Machine-learning estimates, not calculations

Pnma MgB4(101) on P4/nmm PrOI(001) | ML-r2SCAN+rVV10 | interface separation energy: 0.4 J/m2
TaNi2 (001) [I4/mmm]/GaN (10-10) [P63mc] interface | ML-r2SCAN+rVV10 (remark: this method failed a lab check: work of separation) | interface separation energy: 2.8 J/m2